A fitted model's guesses for materials that may not exist (not first-principles results):

Compound; Theory; Remark; Young's modulus [GPa]
amorphous Al85Mg15 oxynitride with 15% N; ML-r²SCAN+rVV10; a learned potential made the glass; 162
amorphous ZnO-SnO₂-MgO (molar ratio 49:27:24); ML-r²SCAN+rVV10; a learned potential made the glass; 114
amorphous HfO₂-La₂O₃-ZrO₂-Al₂O₃ (molar ratio 40.5:19:28.8:11.8); ML-r²SCAN+rVV10; a learned potential made the glass; 117
amorphous Fe76B15W6Co3; ML-r2SCAN; "a learned potential made the glass; the modulus is about 15% above a fully relaxed glass's"; 169